Surrogate-model predictions

Within estimated HSE06, the 1NN complex of Be at a site normally held by B with Cd occupying one B site in h-BN [P63/mmc] is found to have an energy lowering upon pairing, Be_B(0) + Cd_B(0) → Be_B–Cd_B(0) of 1.47 eV.
The Cl_P-Si_In complex in zinc-blende InP was studied in estimated HSE06, where its neutral-state association energy equals 0.33 eV.